Rough figures, taken from calculations and perturbed at random.

With exchange and correlation described by approximate HSE06, the transition level above valence band (+4/+2) for a pair made of N substituting for O and a missing O atom in hexagonal lanthanum(III) oxide (remark: a level of N_O–v_O may be missing) is 1.45 eV.
Next is a pair made of a missing Zn atom and a missing Zn atom in zinc monoselenide (remark: v_Zn–v_Zn can rearrange into a lower defect), where approximate r²SCAN puts the transition level above valence band (-2/-3) at 1.01 eV.
When Li on Mg's site next to a vacancy of Mg in MgO (Fm-3m) is treated with approximate PBE0, the transition level above valence band (-2/-3) is 1.34 eV.
Next is a pair made of Cl substituting for O and a missing O atom in alpha-aluminium oxide (R$\bar{3}$c, #167), where approximate r²SCAN puts the transition level above valence band (+3/+2) at about 2.5 eV.
Note that the approximate PBE0 transition level above valence band (0/-2) for a pair made of C substituting for B and interstitial H in zinc-blende boron nitride is about 6.49 eV.
Estimated transition level above valence band (0/-1) for a pair made of substitutional B and substitutional N in germanium (approximate r²SCAN): about 0.7 eV.
Method: approximate r²SCAN; property: transition level above valence band (-1/-3); structure: a pair made of B substituting for Si and Ge substituting for Si in quartz (silicon(IV) oxide) (P3$_2$21, #154) (remark: the host may rearrange around B_Si–Ge_Si(-3); some electrons of B_Si–Ge_Si(-3) may be the host's own; B_Si–Ge_Si(-3) may not be converged); value: 6.4 eV.
Approximate r²SCAN predicts the transition level above valence band (+2/+1) for a pair made of substitutional Au and substitutional Sn in elemental silicon (remark: at or just beyond a band edge in HSE06) to be about -0.23 eV.
Based on approximate HSE06, the transition level above valence band (0/-1) for Fe on Ga's site next to interstitial F in wurtzite GaN (P63mc) (remark: Fe_Ga–F_i can rearrange into a lower defect) is estimated at about 0.84 eV.
For a system consisting of a pair made of F substituting for O and interstitial F in baddeleyite (zirconium oxide) (remark: F_O–F_i can rearrange into a lower defect), the approximate PBE0 transition level above valence band (+1/0) is 0.95 eV.
Using approximate HSE06, we find that the transition level above valence band (0/-1) for a pair made of C substituting for As and a missing As atom in c-boron monoarsenide (remark: C_As–v_As(0) can rearrange into a lower defect; C_As–v_As(-1) can rearrange into a lower defect) is about 1.2 eV.
What does approximate HSE06 give for the transition level above valence band (0/-2) of a pair made of a missing Mg atom and a missing Mg atom in magnesium monoxide (remark: v_Mg–v_Mg(0) can rearrange into a lower defect; the host may rearrange around v_Mg–v_Mg(0))? 1.24 eV.
The value we adopt for the approximate r²SCAN transition level above valence band (0/-2) of a pair made of B substituting for Si and Mg substituting for Si in β-trisilicon tetranitride is 1.3 eV.
The transition level above valence band (+3/+1) that approximate PBE0 assigns to a pair made of S substituting for O and Ti substituting for Ga in monoclinic gallia is about 1.61 eV.
Modelling a pair made of Al substituting for Si and Al substituting for Si in 3C-carborundum with approximate HSE06, one finds that the transition level above valence band (0/-1) is 0.01 eV.
